These notes report only estimates from a machine-learned model of what the named methods would give, not calculations or measurements. Some random noise has been added.

Q: What is the ML-estimated HSE06 neutral-interstitial binding energy for the defect in Si (Fd-3m) made by adding vanadium at an interstitial site to a monovacancy with three B substituted in its first shell? A: 3.58 eV.
For the binding energy of the added interstitial for interstitial C attached to a complex of one vacancy and four Sb on adjoining lattice sites in silicon (remark: all defects neutral), the ML-estimated HSE06 value is about 0.87 eV.
For Si containing an extra vanadium atom between lattice sites attached to a vacancy decorated with two In on adjacent substitutional sites, the trap binding energy (last interstitial only, all species neutral, positive if trapped) at the ML-estimated HSE06 level of theory is about 1.8 eV.
Estimated binding energy (separated minus paired, all defects neutral) for Co on the Si sublattice and the S_Ge substitutional defect on neighbouring sites in SiGe (F-43m) (ML-estimated HSE06): 2.45 eV.
If you need the trap binding energy (last interstitial only, all species neutral, positive if trapped) for a vacant site bordered by three Ge in substitutional positions in Si (Fd-3m) with a single O interstitial attached, ML-estimated HSE06 gives 1.6 eV.
Method: ML-estimated HSE06; property: complex binding energy (sum of the two neutral formation energies minus that of the neutral pair); structure: the W_i defect immediately neighbouring the Pt interstitial in Si (Fd-3m); value: 1.5 eV.
At the ML-estimated HSE06 level, the pair dissociation energy (energy needed to split the neutral pair into isolated neutral defects) for a substitutional Sb atom next to an interstitial Zr atom in germanium is 0.4 eV.
ML-estimated HSE06 puts the interstitial-to-cluster binding energy for a vacancy whose nearest neighbours include two Al in Ge after capturing an extra W atom between lattice sites (remark: all defects neutral) at 2.97 eV.
At the ML-estimated HSE06 level, the pairing energy (isolated neutral defects minus neutral pair, positive if bound) for a defect pair in SiGe with W at an interstitial site next to Al substituting for Ge is 1.6 eV.
In this work, the binding energy (cost of moving the two defects far apart, all species neutral) for Y substituting for Ge adjacent to interstitial Pt in SiGe (F-43m) at the ML-estimated HSE06 level is 3.1 eV.
